Wherever a method is named below, the value is a machine-learned estimate of what it would give, not a calculation or measurement. Some random noise has been added.

When the C interstitial at an interface site in the Pt2Si (ThH2 type)/SiGe(001) stack (remark: an idealized interface) is treated with surrogate r2SCAN, the segregation energy (best interface site versus semiconductor bulk, negative values favour pile-up) is -0.5 eV.
For reference, the surrogate HSE06 pair stabilization energy (energy saved by combining two neutral defects into a neutral complex) for a defect pair in bulk 2H-WSe2 with C substituting for W next to Ag occupying one W site is 1.30 eV.
Result for the first-neighbour pair formed by Se at a site normally held by Ge and a monovacancy in germanium, surrogate HSE06 level, pairing energy (isolated neutral defects minus neutral pair, positive if bound): about 2.1 eV.
According to surrogate HSE06, the complex binding energy (sum of the two neutral formation energies minus that of the neutral pair) for GaP (F-43m) with W on the Ga sublattice sitting right next to the Ga monovacancy equals 1.04 eV.
The short answer is that the surrogate HSE06 defect binding energy (pair and separate parts all uncharged, positive means bound) for substitutional Ag on the Sc site and a single O interstitial in adjacent positions in the bixbyite Sc2O3 lattice is 0.0 eV.
The surrogate HSE06 functional places the neutral-pair binding energy (positive when the pair is more stable than its separate neutral parts) for a single vanadium interstitial directly beside a single C interstitial in CeO2 at 2.49 eV.
The surrogate r2SCAN functional places the separation energy per unit area (after relaxation, impurity kept on the side that minimizes the energy) for Pd(001) on HfO2(210) (polar orthorhombic hafnia structure) with 13.1 C atoms per square nanometre between them (remark: not checked against measurements) at about 1.04 J/m2.
For the binding energy for Sc2O3 with Br on the O sublattice sitting right next to an extra C atom between lattice sites (remark: all defects neutral), the surrogate HSE06 value is about 2.4 eV.
Result for the 1NN complex of Cr on the Al sublattice with an extra Nb atom between lattice sites in Al2O3 (C2/m), surrogate HSE06 level, complex binding energy (sum of the two neutral formation energies minus that of the neutral pair): 3.8 eV.
In the surrogate r2SCAN description of a single B interstitial at the junction of Cu and Si(111) (remark: an idealized interface), the interfacial segregation energy (energy at the preferred interface site, taking the semiconductor interior as zero) is about -2.67 eV.
The surrogate r2SCAN result for the dopant segregation energy (best interface site relative to the semiconductor interior, negative if the interface is preferred) of a single B atom replacing Si in the interfacial region of YRh2/Si(001) (remark: an idealized interface) is -0.6 eV.
